Surrogate-model predictions

Formula	Symmetry	System	Theory	Remark	Result
alpha-quartz SiO2	P3221	Al replacing a Si atom next to a H interstitial	ML-HSE06	-	energy lowering upon pairing, Al_Si(0) + H_i(+1) → Al_Si–H_i(+1) 0.51 eV
ZrO2	P21/c	+2 state of interstitial Zn atoms, monoclinic	ML-predicted r2SCAN	-	rate-limiting migration barrier 2.22 eV
zinc-blende GaSb	-	Ge_int carrying total charge -2	ML-r2SCAN	-	kinetic barrier to long-range diffusion 0.89 eV
zinc-blende SiC	-	substitutional O on the C site next to In on the C sublattice	ML-HSE06	-	energy gain upon In_C(+1) + O_C(+2) → In_C–O_C(+3) 0.03 eV
Ta	-	F interstitial, bcc	surrogate r2SCAN	-	diffusion barrier 0.79 eV
wurtzite GaN	-	Ge_Ga-W_Ga pair	ML-HSE06	shallow levels aren't counted	+1/0 ionization level above the VBM 3.18 eV
cubic CdTe	-	interstitial Be atom immediately neighbouring the P-on-Te substitution	surrogate HSE06	-	binding energy at E_F = the conduction band's bottom 1.16 eV
diamond cubic Si	Fd-3m	substitutional Sb on the Si site paired with one O atom in place of a host Si atom at nearest-neighbour distance	ML-predicted HSE06	shallow levels aren't counted	ε(+1/0) referenced to the valence band edge 0.77 eV
orthorhombic Si2N2O	-	Zr atom at an interstitial site, q = 0	estimated r2SCAN	-	activation energy for migration 0.98 eV
2H-AlN	-	interstitial Cr next to interstitial H	surrogate HSE06	-	binding energy, neutral complex from neutral partners 2.87 eV
polar orthorhombic HfO2	-	S-on-O substitution paired with W at a site normally held by Hf at nearest-neighbour distance	surrogate HSE06	-	binding energy (positive if they attract) (Fermi level at the host's own trapped hole's level) -1.92 eV
rutile TiO2	P42/mnm	Cu on Ti's site next to interstitial Be	estimated HSE06	shallow levels aren't counted	ε(0/-1) − E_V 1.65 eV
hexagonal GeO2	-	one Ga atom in place of a host Ge atom directly beside substitutional As on the O site	ML-estimated HSE06	shallow levels aren't counted	transition level for 0/-1 relative to the VBM 3.61 eV
hexagonal BN	-	W substituting for B next to a Zr atom occupying a B site	estimated HSE06	shallow levels aren't counted	ε(-1/-2) referenced to the valence band edge 5.39 eV
2H-MoS2	-	Ga on Mo's site next to Nb on Mo's site	surrogate HSE06	-	binding energy (positive if they attract) (Fermi level at the conduction band's bottom) -1.23 eV
cubic Y2O3	-	single Ni interstitial adjacent to the N-on-O substitution	estimated HSE06	shallow levels aren't counted	+3/+2 level relative to the VBM 1.18 eV
rutile SnO2	-	Ga-on-Sn substitution and the Cd-on-Sn substitution on neighbouring sites	ML-HSE06	-	defect-pair binding energy for Cd_Sn(+1) + Ga_Sn(0) → Cd_Sn–Ga_Sn(+1) 0.81 eV
α-Al2O3	R-3c	Al in place of one O atom next to S substituting for O	ML-HSE06	shallow levels aren't counted	+5/+3 ionization level above the VBM 2.41 eV
ZnS	F-43m	Re migration by the vacancy mechanism, zinc-blende, on Zn's site, paired with a vacancy of Zn, charge +1	surrogate r2SCAN	-	activation energy for migration 2.01 eV
rhombohedral YOF	-	interstitial Br [+1]	estimated HSE06	-	kinetic barrier to long-range diffusion 1.25 eV
β-Ga2O3	-	complex of a F_O substitution and a Ga_i interstitial	ML-estimated HSE06	-	binding energy of the pair in charge state +4 -1.16 eV
2H-WSe2	-	complex of Ni at an interstitial site and the P-on-Se substitution at nearest-neighbour separation	ML-estimated HSE06	-	binding energy of the complex formed via P_Se(-1) + Ni_i(+1) → P_Se–Ni_i(0) 0.64 eV
HfZrO4	Pc	complex of substitutional Ca on the Hf sublattice and interstitial O, an ordered alloy	ML-HSE06	-	binding energy (positive if they attract) (Ca_Hf(0) + O_i(+2) → Ca_Hf–O_i(+2)) 1.3 eV
ZrSiO4	I41/amd	migration of interstitial sulfur, zircon-type, charge 0	surrogate r2SCAN	-	migration barrier 0.5 eV